All results below come from a machine-learned surrogate that estimates what the named method would give; none is a calculation or measurement. Some random noise has been added.

The ML-estimated HSE06 pair stabilization energy (energy saved by combining two neutral defects into a neutral complex) for a pair of adjacent defects in AlAs comprising Hf on the Al sublattice and Mo at an interstitial site is 0.87 eV.
Property: binding energy (separated minus paired, all defects neutral); system: La on the Ge sublattice as a nearest neighbour of interstitial Na in Ge; ML-estimated HSE06 value: 1.8 eV.
ML-estimated r2SCAN+rVV10 predicts the work of adhesion (energy per area to part the interface into relaxed surfaces, leaving the impurity where the energy is lower) for Au(111) on NbC(110) (rock salt structure) with F at an areal density of 7.1 nm^-2 between them (remark: this method has passed no lab check, and failed one on pairs that react) to be 0.38 J/m².
Estimated pair dissociation energy (energy needed to split the neutral pair into isolated neutral defects) for B occupying one Si site and Sr at a site normally held by Ge on neighbouring sites in SiGe (F-43m) (ML-estimated HSE06): about 0.7 eV.
We consider TiN(001) in contact with Zr-ended orthorhombic perovskite-type SrZrO3(010) across an interface containing 11.1 B atoms per square nanometre (remark: not checked against measurements), for which the ML-estimated r2SCAN relaxed separation work (lower of the values for leaving the impurity on the film or on the substrate) is 1.2 J/m2.
The neutral binding energy (referenced to the two isolated neutral defects, positive if pairing is favoured) that ML-estimated HSE06 assigns to the vanadium interstitial and substitutional O on the Te site on neighbouring sites in zinc-blende ZnTe is 1.8 eV.
Within ML-estimated r2SCAN+rVV10, the relaxed separation energy per unit area for rutile-type MgF2(100) coated with Ga(010), with 1.36 ML of O at the boundary (remark: this method failed a lab check: a work of adhesion's change between two substrates) comes to about 0.80 J/m2.
Note that the ML-estimated HSE06 neutral complex binding energy for SiGe (F-43m) with In on the Si sublattice sitting right next to the Ta interstitial is 1.4 eV.
The pair stabilization energy (energy saved by combining two neutral defects into a neutral complex) for the Fe interstitial and Ge at a site normally held by Ga side by side in InGaAs2, according to ML-estimated HSE06, is 0.3 eV.
Within the ML-estimated r2SCAN approximation, the relaxed separation energy per unit area for the Na(110)-on-Ru-ended caesium chloride-type RuSi(111) interface carrying 2.7e14 Cl atoms per square centimetre (remark: not checked against measurements) takes the value 1.18 J/m².
ML-estimated HSE06 predicts the pairing energy (isolated neutral defects minus neutral pair, positive if bound) for the first-neighbour pair formed by the H_Ge substitutional defect and the Ti interstitial in germanium to be 2.9 eV.
Estimated pair binding energy (energy of the isolated neutral defects minus that of the neutral pair) for Ru at an interstitial site immediately neighbouring Cl on the O sublattice in anatase TiO2 (ML-estimated HSE06): -0.3 eV.
Estimated relaxed separation work (lower of the values for leaving the impurity on the film or on the substrate) for Ta(110) deposited over 12.6 atoms of O per square nanometre on corundum-type Al2O3(11-20) (remark: not checked against measurements) (ML-estimated r2SCAN): 1.6 J/m².
